Estimates, from a fitted model

Columns: ML-estimated electrical resistivity ρ [μΩ cm]; ML-estimated bulk modulus [GPa]
YPt₂Si 88 163
Nd₂Pd₂Pb 53 77
BLaPt₃ 27.8 163
Mn₄AlC₃ 146 166
NRu 62 304
Tm₆NiSn₂ 112 66
Sb₂Sn 60 43.7
Ta2MoB2 24.6 294
EuFePO 526 83
LaFe4Ge6 158 132
CsAu₂ 39.8 35.2
Eu2PtO3 245 137
PdSi₂ 36.9 139
Sm₀.₁Tm₀.₉ 99 45.0
Al11Pd10 10.0 157
Sm(Sb3Ru)4 349 100
TiFe0.4672B0.5268 54 183
Ir₀.₀₂₁₆Rh₁.₀₅₈₄In (space group No. 198) 24.2 164
divanadium nitride 40.1 265
YAl₀.₄₈Ge₁.₅₂ 57 80
TiVSi 52 150
Cs(IrO₃)₂ 359 125
MgFeNiP₂ 119 119
BaLaAl₂ 88 37.5
Ce₃Sc₀.₅In₀.₅O₀.₈₇ 98 60
Ca₃PbP 333 43.9
NdPrSi (space group No. 129) 160 56
LaSi₄ 43.2 87
GdCoGa₄ 35.7 97
SrCo₁.₉Ni₀.₁P₂ 50 81
PrNi₁.₁₃Si₁₁.₈₇ 62 102
CuGe 14.6 102